Machine-learning estimates for real and hypothetical materials (not calculations):

With ML-DFT-r2SCAN, we obtain for Ti2Pd on InGaP2(001) an interfacial energy γ of -0.43 J/m^2.